Source of all values: a machine-learned model estimating the named method's output, not calculations or measurements. Some random noise has been added.

Q: What is the ML-predicted HSE06 defect-pair binding energy for the 1NN complex of Pt on the W sublattice with an added Au atom on top of the layer in monolayer WSe2 (remark: all defects neutral)? A: about 1.4 eV.
Within the ML-predicted HSE06 approximation, the binding energy for the nearest-neighbour configuration of C on the O sublattice and Mo at an interstitial site in cuprite Cu2O (remark: all defects neutral) takes the value 2.6 eV.
With ML-predicted HSE06, the neutral binding energy (referenced to the two isolated neutral defects, positive if pairing is favoured) for the nearest-neighbour configuration of the V_B defect and Mg on the B sublattice in BN (P63/mmc) is 3.4 eV.
For a single Ti interstitial next to the H_i defect in AlN, the ML-predicted HSE06 neutral binding energy (referenced to the two isolated neutral defects, positive if pairing is favoured) is 1.95 eV.
Going by ML-predicted HSE06, the binding energy (neutral pair relative to its separate neutral parts, positive if bound) for the 1NN complex of an interstitial Mn atom with the B_i defect in SnO (P4/nmm) should be 0.1 eV.
With exchange and correlation described by ML-predicted HSE06, the pair binding energy for one F atom in place of a host O atom and substitutional Cu on the La site on neighbouring sites in La2O3 (P-3m1) (remark: all defects neutral) is 4.4 eV.
In the case of N on the P sublattice paired with Al on the Ga sublattice at nearest-neighbour distance in GaP (F-43m) (remark: all defects neutral), the pair binding energy from ML-predicted HSE06 is about 0.87 eV.
Going by ML-predicted HSE06, the neutral-pair binding energy (positive when the pair is more stable than its separate neutral parts) for Br on the O sublattice and substitutional Co on the Sc site in adjacent positions in the bixbyite Sc2O3 lattice should be 1.3 eV.
The neutral-pair binding energy obtained with ML-predicted HSE06 for one Pt atom in place of a host Al atom paired with the V_O defect at nearest-neighbour distance in Al2O3 (R-3c) is about 2.8 eV.
With ML-predicted HSE06, the defect-pair binding energy for an extra Pd atom between lattice sites as a nearest neighbour of interstitial F in bulk hexagonal BN (remark: all defects neutral) is about 3.4 eV.
Question: For the nearest-neighbour configuration of substitutional Bi on the Cu site and P occupying one O site in Cu2O (Pn-3m), what is the pair binding energy (neutral charge states, negative if unbound) in ML-predicted HSE06? Answer: 1.4 eV.
In the ML-predicted HSE06 description of monolayer WSe2 in which a vacancy on the Se sublattice has captured the Mo adatom, the binding energy (neutral pair relative to its separate neutral parts, positive if bound) is 3.06 eV.
If ML-predicted HSE06 is used for a complex of substitutional vanadium on the Ti site and interstitial vanadium at nearest-neighbour separation in anatase TiO2 (remark: all defects neutral), the resulting pair binding energy is 1.3 eV.
In the case of a pair of adjacent defects in fluorite CaF2 comprising C at an interstitial site and the Zn_i defect, the association energy (energy released on pairing, with all species neutral) from ML-predicted HSE06 is 4.21 eV.
What does ML-predicted HSE06 give for the binding energy (drop in energy from two distant neutral defects to one neutral pair) of 4H-SiC containing the O_i defect and a single Nb atom replacing Si as nearest neighbours? 2.9 eV.
